Machine-learned estimates follow: all values approximate what the named method would give, and none is a calculation or measurement. Some random noise has been added.

The ML-estimated HSE result for the trap binding energy (last interstitial only, all species neutral, positive if trapped) of the defect in diamond cubic Si (Fd-3m) made by adding one Pd atom in an interstitial position to the vacancy-dopant cluster PV is about 3.97 eV.
The ML-estimated HSE complex binding energy (neutral defects, positive = bound) for As on Si's site next to Zn on Si's site in diamond cubic Si (Fd-3m) is 1.7 eV.
According to ML-estimated HSE, the binding energy of the added interstitial for a single Zn4V defect in diamond-cubic Ge (Fd-3m) with interstitial B attached (remark: all defects neutral) equals 2.0 eV.
The predicted association energy (neutral pair from neutral constituents, > 0 is attractive) for a nearest-neighbor As$_{Ge}$–Sr$_{Ge}$ pair in zinc-blende SiGe (an ordered alloy), using ML-estimated HSE, is 1.06 eV.
If ML-estimated HSE is used for a nearest-neighbor Zr_Ge–Au_i pair in diamond-cubic germanium, the resulting association energy for neutral pair from neutral constituents (energy cost of separating the pair) is 2.4 eV.
The ML-estimated HSE number for the complex binding energy (neutral defects, positive if bound) of the Si vacancy complexed with Nb substituting for Ge in zinc-blende SiGe (an ordered alloy) is about 2.5 eV.
The value we adopt for the ML-estimated HSE binding energy of the complex (positive means attraction) for neutral pair from neutral constituents of the cobalt–lithium complex (Co_{Si}–Li_{Si}) in diamond cubic Si is 1.88 eV.
This section concerns a pair made of a Fe interstitial defect and a Mo interstitial defect (Fe$_{i}$–Mo$_{i}$) in Si, whose pair binding energy for neutral pair from neutral constituents (positive = bound) in ML-estimated HSE is about 1.5 eV.
For a system consisting of the As-Cr pair (As_Ge–Cr_Si) in zinc blende Si0.5Ge0.5 (ordered alloy), the ML-estimated HSE association energy (neutral pair from neutral constituents, positive if bound) is about 2.0 eV.
With ML-estimated HSE, the incremental binding energy (separate cluster and interstitial minus the combined complex, all neutral) for Ge containing an interstitial Nb atom attached to a vacancy whose nearest neighbours include one Si is about 3.5 eV.
With exchange and correlation described by ML-estimated HSE, the binding energy (positive if they attract) (between neutral defects) for the (Cl<sub>i</sub> + Au<sub>Si</sub>) complex in Si is about 0.95 eV.
Q: What is the ML-estimated HSE binding energy (positive if they attract) (between neutral defects) for a Wᵢ-Li(Si) pair in zinc-blende Si₀.₅Ge₀.₅ (modeled as an ordered alloy)? A: 1.70 eV.
For the pair binding energy (> 0 is attractive) for neutral pair from neutral constituents for the (Pt_i–Br_Si) defect complex in Si, the ML-estimated HSE value is 2.2 eV.
The ML-estimated HSE result for the binding energy of the complex (positive = bound) for neutral defects of interstitial Co next to interstitial Cu in diamond cubic Si (Fd-3m) is 0.7 eV.
With exchange and correlation described by ML-estimated HSE, the cluster binding energy (isolated neutral vacancy and dopants minus the neutral cluster) for a vacancy with two As and one Ga on neighbouring lattice sites in diamond cubic Si (Fd-3m) is 5.16 eV.
We report the ML-estimated HSE interstitial detachment energy (cost of moving the added interstitial far from the cluster, all species neutral) for a single Al interstitial added to the dopant-decorated vacancy Sb2V in Ge as about 4.3 eV.
Question: For the (Sr_{Si}–Ru_{Si}) defect complex in diamond cubic Si, what is the pair binding energy for neutral defects (positive means attraction) in ML-estimated HSE? Answer: about 1.81 eV.
Next is Al incorporated on the Ge sublattice adjacent to Se incorporated on the Si sublattice in zinc-blende SiGe (ordered mixed crystal), where ML-estimated HSE puts the binding energy of the complex (neutral defects, positive means attraction) at about 2.31 eV.
